Estimated by a model fitted to DFT

crystal; space group; system; theory; result
monoclinic hafnium dioxide; -; pair made of Te replacing O and Mg replacing Hf; ML-HSE06; E_bind for Mg(Hf)^{-2} + Te(O)^{+2} → (Mg(Hf)–Te(O))^{0} (energy cost of separating the pair) 2.59 eV
alpha-aluminium oxide; R-3c, #167; pair made of Fe replacing Al and F replacing O; surrogate HSE06; E_bind for F(O)^{+1} + Fe(Al)^{-1} → (F(O)–Fe(Al))^{0} (energy cost of separating the pair) 0.85 eV
C54 titanium disilicide; -; migration of the Br(Ti)–V(Ti) pair; surrogate r2SCAN; migration barrier 3.76 eV
zinc-blende GaP; F-43m; In on Ga's site next to Nb on Ga's site; ML-predicted HSE06; E_bind for Fermi energy at the valence band edge (energy cost of separating the pair) 0.04 eV